Estimated by a model fitted to DFT

With surrogate r2SCAN+rVV10, we obtain for Fm-3m Ir(100) on Fm-3m Ag(111) a work of separation (WoS) of 3.43 J m-2. Calculations on Fm-3m KI(100) on Fm-3m RbF(100) with surrogate r2SCAN+rVV10 yield a work of separation (WoS) of 0.19 J m-2. With surrogate r2SCAN+rVV10, we obtain for Fm-3m HoS(100) on Pbam Bi₂Al₄O₉(001) (remark: this method failed a lab check: work of separation) a work of separation (WoS) of 1.11 J m-2. With surrogate r2SCAN+rVV10, we obtain for P6₃/mmc LaSeF(0001) on P-3m1 CaMg₂Sb₂(10-11) a work of separation (WoS) of 0.86 J m-2.